Estimates, from a fitted model

Columns: ML-estimated bandgap [eV]; ML-estimated heat of formation [eV/atom]; ML-estimated elastic modulus [GPa]
K2LiGdBr6: 4.78, -2.1, 21.6
Ni6S5Cl2: 0.88, -0.59, 96
RbCd3Se2Cl3: 2.94, -1.2, 28.5
Eu0.98Sr0.02H2: 1.83, -0.69, 65
TeSn0.75Si0.25: 0.50, -0.27, 38.0
EuCdCl5: 3.56, -1.9, 31.5
AgGaAl4Se8: 2.66, -0.9, 55
ErCu0.95K0.05Te2BrO6 (P21/c): 2.38, -1.7, 62
ErV2Fe0.2Bi0.8O8: 2.19, -2.5, 110
TlYS2: 2.08, -1.7, 68
Na2CdSn2S6: 2.61, -0.80, 28.7
Rb2SBr6 (No. 225): 2.04, -1.0, 19.9
SrHgGeO4 (No. 40): 3.30, -2.0, 88
Cu1.95Ag0.05O: 2.23, -0.58, 24.6
Rb7VAs4: 0.72, -0.57, 18.4
Rb2CrGaS4: 1.89, -1.2, 39.7
Y4InSbS9: 1.96, -1.7, 76
Ti0.98Sc0.02Se2O6: 3.46, -1.7, 58
MgTl2GeSe4: 1.52, -0.65, 32.1
Rb2Cr2Tm2SeO9: 2.69, -2.6, 117
Ca0.98Zn0.02Mg2N2: 3.24, -1.0, 187
MgTi2V1.7Ta0.3O10: 2.62, -2.9, 144
Ta0.3Nb2.7Cl8: 0.97, -1.5, 41.7
Cs2AgBi0.93Sb0.07Br6: 2.14, -1.3, 23.2
Tl2Mg0.04Hg0.96SnTe4: 0.48, -0.27, 27.9
LaInSe3: 1.19, -1.5, 64
BaV6O8: 0.20, -2.5, 213
CsPbBr2.62Cl0.38: 2.42, -1.4, 19.5
Zr2As2O9 (P-1): 5.23, -2.6, 133
VAgSe2O7: 2.43, -1.2, 68
Ga2Se0.06Te2.94: 1.11, -0.56, 43.3
La2Li0.91Cu0.09O4: 2.97, -3.3, 136